Surrogate-model predictions

We ran ML-estimated r2SCAN+rVV10 on LaPb3(100) on Nb5B6(010) and found that its work per unit area to separate the interface into two free surfaces is 2.5 J/m^2.
We ran ML-estimated r2SCAN+rVV10 on Pm-3m NiAl(110) on Pnma BaCu2S2(100) (remark: this method failed a lab check: work of separation) and found that its work per unit area to separate the interface into two free surfaces is 1.8 J/m^2.
When Fdd2 Sr3As4(110) on Fm-3m Li2S(110) is calculated with ML-estimated r2SCAN+rVV10, the work per unit area to separate the interface into two free surfaces is 0.6 J/m^2.
We ran ML-estimated r2SCAN+rVV10 on I4/m Ta4N5(100) on Fm-3m HfO2(111) (remark: this method failed a lab check: work of separation) and found that its work per unit area to separate the interface into two free surfaces is 1.5 J/m^2.
When P-6m2 ZrTe(11-20) on Fm-3m Pt(111) is calculated with ML-estimated r2SCAN+rVV10, the work per unit area to separate the interface into two free surfaces is 3.5 J/m^2.
We ran ML-estimated r2SCAN+rVV10 on LiO(10-12) on GaSe(0001) [P6_3/mmc] and found that its work per unit area to separate the interface into two free surfaces is 0.3 J/m^2.
When Pd(111)/C54-structured TiSi2(010) is calculated with ML-estimated r2SCAN+rVV10 (remark: this method has passed no lab check, and failed one on pairs that react), the reversible work per unit area to separate the interface into two free surfaces is 4.2 J/m^2.
When NbGe2(0001) on NdB6(111) is calculated with ML-estimated r2SCAN+rVV10, the work per unit area to separate the interface into two free surfaces is 2.2 J/m^2.
We ran ML-estimated r2SCAN+rVV10 on Ge2ON2(100) on Rb2Se(110) and found that its work per unit area to separate the interface into two free surfaces is 1.4 J/m^2.
When HoTl(111) on W2C(010) is calculated with ML-estimated r2SCAN+rVV10, the work per unit area to separate the interface into two free surfaces is 3.7 J/m^2.
When Fm-3m HoTe(100) on P4/nmm AgLaOS(102) is calculated with ML-estimated r2SCAN+rVV10 (remark: this method failed a lab check: work of separation), the work per unit area to separate the interface into two free surfaces is 1 J/m^2.
When I41/amd Mo2N(100) on Pnma Sr2Ge(001) is calculated with ML-estimated r2SCAN+rVV10 (remark: this method failed a lab check: work of separation), the work per unit area to separate the interface into two free surfaces is 1.6 J/m^2.